Properties predicted by machine learning for possibly hypothetical materials

Within ML-DFT (r2SCAN), a BiY gate electrode on a-ZrO2 (remark: a learned potential made the glass; this method failed a lab check) is found to have a Φ_m,eff of 3.53 eV.
Within ML-r²SCAN with HSE06 band edges, a calcium-on-magnesium substitution (Ca_Mg) in As2MgSn (space group I-42d) (remark: further charges may be stable) is found to have an acceptor level (0/1-) above E_v of 1.83 eV.
Within ML-r²SCAN+rVV10 with HSE06 band edges, P63/mmc Ru(10-10) on Pmna PdP2O6(210) (remark: this method failed a lab check) is found to have an n-type Schottky barrier of 2.51 eV.
Within ML-hybrid DFT (HSE06), CuLuSnY2 (space group P4/mbm) is found to have a predicted band-gap energy of 0.00 eV.
an amorphous SiO2/HfO2 stack with an oxide layer whose cations are 75% boron and 25% scandium was studied in ML-DFT (r2SCAN) (remark: a learned potential made the glass; this method failed a lab check; the HfO2 is largely crystalline), where its V_t shift equals -0.187 V.
Re(0001) on KBr(001) (rock salt structure) was studied in ML-r²SCAN+rVV10 with HSE06 band edges, where its n-type Schottky barrier equals 2.25 eV.
a BaPb gate electrode on a-HfO2 was studied in ML-DFT (r2SCAN) (remark: a learned potential made the glass; this method failed a lab check), where its Φ_m,eff equals 3.29 eV.
Ba3Ca9Se2O24 (space group C2) was studied in ML-r²SCAN+rVV10, where its direction-averaged phonon thermal conductivity of the isotopically pure crystal at 300 K from the Boltzmann transport equation with r2SCAN equals 2.15 W/m·K.
The (110) face of GaO2Tl (space group I4/mcm) (from the bulk band edges) was studied in ML-r²SCAN+rVV10, where its ionization potential (IP) equals 4.69 eV.
Ga7Al2 (space group P-31m) was studied in ML-DFT (PBEsol), where its ΔE_f equals 0.07 eV/atom.
Within ML-DFT (r2SCAN), Ga3Lu3Mg7Se18Zn2 (space group I-4) is found to have a ΔE_f of -1.33 eV/atom.
Au3In3N8Ti9Y9 (space group P6/mmm) was studied in ML-DFT (r2SCAN), where its bulk modulus equals 128 GPa.